Within ML-r2SCAN, YIrSn in P-62m is found to have a volume of 21.1 Å³ per atom. Within ML-r²SCAN+rVV10, CaYbNF in R3m is found to have a width of the hyperbolic frequency range of 0.001 eV.